Calculated results with some random noise added

According to approximate HSE06, Mg interstitial carrying total charge +2 in β-Ga2O3 has a rate-limiting migration barrier (along [0 1 0]) of 0.97 eV.